Approximate values from a learned model (not first-principles results)

Within ML-r2SCAN+rVV10 with HSE06 band edges, tetragonal Pb<sub>2</sub>ZrTiO<sub>6</sub>(110) [perovskite (100)] with a tetragonal CuAl<sub>2</sub>(110) overlayer (remark: this method failed a lab check) is found to have an electron barrier of 0.4 eV.
Within ML-r2SCAN+rVV10 with HSE06 band edges, TiAl(101) on a BaSO<sub>4</sub>(100) (baryte type) substrate is found to have an electron barrier of 2.6 eV.
Within ML-r²SCAN, an amorphous SiO<sub>2</sub>/HfO<sub>2</sub> gate stack with 50% Ge–50% Li oxide dipole layer (remark: a learned potential made the glass; this method failed a lab check; the HfO2 is largely crystalline) is found to have a threshold shift of -0.55 V.
Within ML-r²SCAN, intermetallic Sc<sub>4</sub>Pd<sub>2</sub>AuAl (R-3m, no. 166) is found to have a plasma frequency of 4.3 eV.
Pb29Te (I-4) was studied in ML-r²SCAN, where its shear modulus equals 10 GPa.
Within ML-r2SCAN with HSE06 band edges, an Al vacancy (VAl) in aluminum gallium nitride (Al<sub>3</sub>GaN<sub>4</sub>) (Cm, no. 8) (remark: further charges may be stable) is found to have a transition level above valence band (+1/0) of 1.4 eV.
Within ML-r2SCAN+rVV10, Tl<sub>3</sub>InAt<sub>4</sub> (I4/mmm, no. 139) is found to have a shear modulus of 8 GPa.
intermetallic ScIn (P4/mmm, no. 123) was studied in ML-r2SCAN+rVV10, where its estimated band gap equals 0.0 eV.
amorphous Si–La–Ta–Ti–O–N (23.6 at.% Si, 9.2 at.% La, 2.2 at.% Ta, 1.8 at.% Ti, 48.6 at.% O and 14.5 at.% N) was studied in an ML model of a learned potential, where its density equals 4.1 g/cm³.
Within ML-r²SCAN, the (Ba_Na + Na_Ba) defect complex in NaBaScSi<sub>2</sub>O<sub>7</sub> (P2<sub>1</sub>/m, no. 11) (charge: 0) is found to have an energy to exchange two nearby atoms of 1.0 eV.
Within ML-r2SCAN+rVV10 with HSE06 band edges, a Br vacancy (VBr) in niobium oxytribromide (Cmcm, no. 63) (in the growth environment that most promotes this defect) (remark: further charges may be stable) is found to have a formation energy with Fermi level in mid gap of 0.2 eV.
bilayer LiAlP2Te6 was studied in ML-r2SCAN+rVV10 (remark: this method failed a lab check), where its work of separation equals 0.26 J/m².
Within ML-HSE06, cadmium zinc tungsten oxide (CdZn<sub>11</sub>W<sub>12</sub>O<sub>48</sub>) (C2, no. 5) is found to have an estimated band gap of 4.3 eV.
The (001) surface plane of manganese tungsten oxide (Mn<sub>2</sub>WO<sub>5</sub>) (Immm, no. 71) (from the bulk band edges) was studied in ML-r2SCAN+U, where its ionization energy equals 5.5 eV.
amorphous Si–Ti–Mg–O–N (25 at.% Si, 8.2 at.% Ti, 2.5 at.% Mg, 54.6 at.% O and 9.6 at.% N) was studied in ML-r²SCAN (remark: a learned potential made the glass), where its estimated gap with tail states equals 2.3 eV.
triclinic calcium arsenate fluoride apatite was studied in ML-r²SCAN, where its static dielectric constant equals 10.